Approximate values from a learned model for possibly hypothetical materials:

formula & symmetry & functional & plasma frequency [eV] \\
\hline
GaGe$_4$Pd$_4$ & I4/m & ML-r2SCAN & 4.29 \\
Co$_7$Ni$_2$ & P$\bar{3}$1m & ML-r2SCAN & 6.91 \\
Al$_4$GaN$_2$Ra & P$\bar{6}$m2 & ML-r2SCAN & 4.43 \\
Sn8PdGa2 & C2/m & ML-r2SCAN & 5.21 \\